# Machine-learning estimates for possibly hypothetical materials

formula  theory  valence-band offset (film minus the substrate) [eV]
Fm-3m RbI(100) on P-3m1 SnS2(0001)  ML-r2SCAN+rVV10 with HSE06 band edges  1.2
MgTi2O5 (001) on top of AlSb (110)  ML-r2SCAN+rVV10 with HSE06 band edges  -3.4